compound  theory  remark  E-modulus [GPa]
amorphous Hf61Ti25Te14 oxide  ML-r2SCAN+rVV10  a learned potential made the glass  120
amorphous 51B2O3·49Nb2O5  ML-r2SCAN+rVV10  a learned potential made the glass  53